{"formula": "amorphous W72Si28", "xc": "ML-DFT (r2SCAN)", "remark": "a learned potential made the glass", "mean bond length [Å]": 2.801}
{"formula": "ordered HgTe0.8Se0.2", "sg": "Immm, orthorhombic", "xc": "ML-r²SCAN+rVV10", "elastic constant (C66) [GPa]": 11.2}